compound & method & remark & result \\
\hline
Ba0.5Pb0.5HfO3/CaZrO3 on LaScO3(001) & an ML model of a dielectric-dependent hybrid + spin-orbit coupling & this method failed a lab check & E$_v$(Ba$_{0.5}$Pb$_{0.5}$HfO$_3$) - E$_v$(CaZrO$_3$) 0.85 eV \\
lanthanum indate/PbGe$_{0.5}$Ti$_{0.5}$O$_3$ grown on LaScO$_3$(001) & an ML model of a dielectric-dependent hybrid + spin-orbit coupling & this method failed a lab check & E$_v$(LaInO$_3$) - E$_v$(PbTi$_{0.5}$Ge$_{0.5}$O$_3$) -0.79 eV \\
β-Ga$_2$O$_3$/β-AlGaO$_3$ grown on β-Al$_{0.25}$In$_{0.25}$Ga$_{1.5}$O$_3$(010) & an ML model of a dielectric-dependent hybrid + spin-orbit coupling & this method failed a lab check & E$_v$(β-Ga$_2$O$_3$) - E$_v$(β-AlGaO$_3$) 0.01 eV \\
β-Al$_{0.25}$In$_{0.25}$Ga$_{1.5}$O$_3$/β-Al$_{0.75}$In$_{0.5}$Ga$_{0.75}$O$_3$ grown on β-In$_{0.5}$Ga$_{1.5}$O$_3$(001) & an ML model of a dielectric-dependent hybrid + spin-orbit coupling & this method failed a lab check & E$_v$(β-Al$_{0.25}$In$_{0.25}$Ga$_{1.5}$O$_3$) - E$_v$(β-Al$_{0.75}$In$_{0.5}$Ga$_{0.75}$O$_3$) 0.03 eV \\
β-Al0.75Ga1.25O3/β-Al0.25In0.25Ga1.5O3 on β-Al0.5In0.25Ga1.25O3(001) & an ML model of a dielectric-dependent hybrid + spin-orbit coupling & this method failed a lab check & E$_v$(β-Al$_{0.75}$Ga$_{1.25}$O$_3$) - E$_v$(β-Al$_{0.25}$In$_{0.25}$Ga$_{1.5}$O$_3$) -0.04 eV \\
β-AlGaO3/β-AlIn0.5Ga0.5O3 on β-In0.25Ga1.75O3(010) & an ML model of a dielectric-dependent hybrid + spin-orbit coupling & this method failed a lab check & E$_v$(β-AlGaO$_3$) - E$_v$(β-AlIn$_{0.5}$Ga$_{0.5}$O$_3$) 0.08 eV \\
barium zirconate/potassium tantalate grown on NdScO$_3$(001) & an ML model of a dielectric-dependent hybrid + spin-orbit coupling & this method failed a lab check & E$_v$(BaZrO$_3$) - E$_v$(KTaO$_3$) -0.19 eV \\
β-Ga$_{1.25}$Al$_{0.75}$O$_3$/β-AlGaO$_3$ grown on β-Al$_{0.25}$In$_{0.25}$Ga$_{1.5}$O$_3$(010) & an ML model of a dielectric-dependent hybrid + spin-orbit coupling & this method failed a lab check & E$_v$(β-Al$_{0.75}$Ga$_{1.25}$O$_3$) - E$_v$(β-AlGaO$_3$) 0.03 eV \\
β-Al0.75In0.25GaO3/β-Al1.5In0.5O3 on β-Al0.5In0.5GaO3(010) & an ML model of a dielectric-dependent hybrid + spin-orbit coupling & this method failed a lab check & E$_v$(β-Al$_{0.75}$In$_{0.25}$GaO$_3$) - E$_v$(β-Al$_{1.5}$In$_{0.5}$O$_3$) 0.28 eV \\
β-Al$_{0.5}$In$_{0.25}$Ga$_{1.25}$O$_3$/β-AlGa$_{0.75}$In$_{0.25}$O$_3$ grown on β-AlIn$_{0.5}$Ga$_{0.5}$O$_3$(010) & an ML model of a dielectric-dependent hybrid + spin-orbit coupling & this method failed a lab check & E$_v$(β-Al$_{0.5}$In$_{0.25}$Ga$_{1.25}$O$_3$) - E$_v$(β-AlIn$_{0.25}$Ga$_{0.75}$O$_3$) 0.18 eV \\
SrGe$_{0.25}$Zr$_{0.75}$O$_3$/K$_{0.5}$Na$_{0.5}$Ta$_{0.75}$Nb$_{0.25}$O$_3$ grown on PrScO$_3$(001) & an ML model of a dielectric-dependent hybrid + spin-orbit coupling & this method failed a lab check & E$_v$(SrZr$_{0.75}$Ge$_{0.25}$O$_3$) - E$_v$(K$_{0.5}$Na$_{0.5}$Ta$_{0.75}$Nb$_{0.25}$O$_3$) -0.40 eV \\
Ca0.5Pb0.5ZrO3/SrZr0.5Hf0.5O3 on PbSnO3(001) & an ML model of a dielectric-dependent hybrid + spin-orbit coupling & this method failed a lab check & E$_v$(Ca$_{0.5}$Pb$_{0.5}$ZrO$_3$) - E$_v$(SrZr$_{0.5}$Hf$_{0.5}$O$_3$) 1.49 eV \\
sodium tantalate/BiLuO$_3$ grown on Ba$_{0.5}$Sr$_{0.5}$TiO$_3$(001) & an ML model of a dielectric-dependent hybrid + spin-orbit coupling & this method failed a lab check & E$_v$(NaTaO$_3$) - E$_v$(BiLuO$_3$) -1.23 eV \\
Ca$_{0.5}$Pb$_{0.5}$Zr$_{0.5}$Hf$_{0.5}$O$_3$/CaTi$_{0.5}$Zr$_{0.5}$O$_3$ grown on SrTiO$_3$(001) & an ML model of a dielectric-dependent hybrid + spin-orbit coupling & this method failed a lab check & E$_v$(Ca$_{0.5}$Pb$_{0.5}$Zr$_{0.5}$Hf$_{0.5}$O$_3$) - E$_v$(CaZr$_{0.5}$Ti$_{0.5}$O$_3$) 1.39 eV \\
KNb0.75Sb0.25O3/PbHf0.25Ti0.75O3 on SrHfO3(001) & an ML model of a dielectric-dependent hybrid + spin-orbit coupling & this method failed a lab check & E$_v$(KNb$_{0.75}$Sb$_{0.25}$O$_3$) - E$_v$(PbHf$_{0.25}$Ti$_{0.75}$O$_3$) -0.83 eV \\
SrSn$_{0.5}$Hf$_{0.5}$O$_3$/barium germanate grown on Sr$_{0.5}$Pb$_{0.5}$HfO$_3$(001) & an ML model of a dielectric-dependent hybrid + spin-orbit coupling & this method failed a lab check & E$_v$(SrHf$_{0.5}$Sn$_{0.5}$O$_3$) - E$_v$(BaGeO$_3$) -0.78 eV \\